Surrogate-model predictions

Calculations on substitutional N on the O site paired with Sc at a site normally held by Hf at nearest-neighbour distance in ferroelectric orthorhombic HfO2 with ML-predicted HSE06 (remark: shallow levels aren't counted) yield a (-1/-2) level measured from the valence band maximum of 2.24 eV. With ML-estimated HSE06, we obtain for interstitial Na next to interstitial Na in silicon (remark: shallow levels aren't counted) an energy of the +2/0 transition above the valence band top of 0.98 eV.